{"compound": "Zr3C2", "space_group": "Fddd", "system": "neutral vacant C site (Va(C)), at the C-rich extreme", "method": "ML-DFT (r2SCAN)", "defect formation energy [eV]": 2.54}